ML estimates for materials that may not exist (not calculations)

monoclinic Ge(SeO3)2 (space group P2_1/c), Ba_Ge defect; ML-r2SCAN with HSE06 band edges (remark: further charges may be stable); transition level above valence band (0/-1) 1.96 eV
hexagonal CaAuSi (space group P-6m2), (0001) face; ML-BEEF-vdW, on RPBE's structures; adsorption energy of CO by BEEF-vdW -0.90 eV
Ca5LaNi9 (space group P31m), (10-11) surface; ML-r2SCAN+rVV10; surface energy 1.05 J/m²
trigonal In3S4 (space group P3m1); ML-DFT-r2SCAN; bulk modulus 28.5 GPa
orthorhombic CuCa4O5 (space group Pnnm); ML-r2SCAN+U; estimated band gap 1.76 eV
monoclinic LaTlO2Se (space group P2_1/m); ML-DFT-r2SCAN; electron effective mass 0.41 electron masses
hexagonal metallic silver (space group P6_3/mmc), Si as a dilute alloying solute; ML-DFT-r2SCAN; heat of solution from its element 0.79 eV
tetragonal Pt5Ga2 (space group P4/mmm), (101) face; ML-DFT-r2SCAN; surface energy 1.64 J/m²
monoclinic ThSc2CN2 (space group Cm), (10-1) face, from the bulk band edges; ML-DFT-r2SCAN; ionization energy 3.15 eV
(Ta2O5)0.361(Al2O3)0.319(SiO2)0.319 glass; an ML model of a learned potential; density 4.77 g/cm³
TiO on top of GaN; ML-r2SCAN with hybrid band edges (remark: a learned potential made the glass; this method failed a lab check); electron barrier 0.88 eV
P213 FeSi(100) on P-3m1 CaMg2As2(0001); ML-r2SCAN+rVV10 with HSE06 band edges; valence offset (film less substrate) 0.04 eV